{"compound": "a-Si33As23Sb14Te30", "method": "ML-r2SCAN with HSE06's shift", "remark": "a learned potential made the glass; this method failed a lab check", "predicted band gap energy by the Tauc method [eV]": 0.80}
{"compound": "amorphous 47.2La2O3·42.5MgO·10.2B2O3", "method": "ML-r2SCAN with HSE06's shift", "remark": "a learned potential made the glass; this method failed a lab check", "predicted band gap energy by the Tauc method [eV]": 5.14}
{"compound": "a-Zr0.46Al0.36Zn0.18O1.34N0.2", "method": "ML-r2SCAN with HSE06's shift", "remark": "a learned potential made the glass; this method failed a lab check", "predicted band gap energy by the Tauc method [eV]": 4.14}
{"compound": "amorphous 36.3Ga2O3·25Ta2O5·38.7WO3", "method": "ML-r2SCAN with HSE06's shift", "remark": "a learned potential made the glass; this method failed a lab check", "predicted band gap energy by the Tauc method [eV]": 4.35}
{"compound": "amorphous Fe58Al26Ti12Na4 oxide", "method": "ML-r2SCAN with HSE06's shift", "remark": "a learned potential made the glass; this method failed a lab check", "predicted band gap energy by the Tauc method [eV]": 4.03}
{"compound": "a-ZnO0.469N0.354", "method": "ML-r2SCAN with HSE06's shift", "remark": "a learned potential made the glass; this method failed a lab check", "predicted band gap energy by the Tauc method [eV]": 1.82}
{"compound": "amorphous 43.2Nb2O5·40WO3·16.8Ta2O5", "method": "ML-r2SCAN with HSE06's shift", "remark": "a learned potential made the glass; this method failed a lab check", "predicted band gap energy by the Tauc method [eV]": 4.05}
{"compound": "a-Ga64Te36", "method": "ML-r2SCAN with HSE06's shift", "remark": "a learned potential made the glass; this method failed a lab check", "predicted band gap energy by the Tauc method [eV]": 0.75}